Surrogate-model predictions for materials that may not exist (not simulated directly).

Compound & Symmetry & Theory & Modulus of rigidity [GPa] \\
\hline
Si$_{14}$AgSnGeAs$_{13}$ & I$\bar{4}$, no. 82 & ML-DFT (r2SCAN) & 36 \\
Mn$_{13}$Al$_{4}$Nb$_{2}$Si$_{2}$O$_{28}$ & C2/m, no. 12 & ML-r²SCAN+U & 57 \\
V$_{5}$Ga$_{2}$C$_{3}$ & R$\bar{3}$m, no. 166 & ML-DFT (r2SCAN) & 146 \\
Ba$_{2}$CdN$_{2}$ & I4/mmm, no. 139 & ML-DFT (r2SCAN) & 25 \\
In$_{3}$Ga$_{6}$Co$_{8}$Ni$_{4}$ & Pm, no. 6 & ML-DFT (r2SCAN) & 59 \\
Gd$_{2}$ZnGeO$_{6}$ & P2$_{1}$/c, no. 14 & ML-DFT (PBEsol) & 75 \\
BaLa$_{2}$Mg$_{9}$ & R$\bar{3}$m, no. 166 & ML-DFT (r2SCAN) & 18 \\
Hf3Sn2B3 & Imma & ML-DFT (r2SCAN) & 87 \\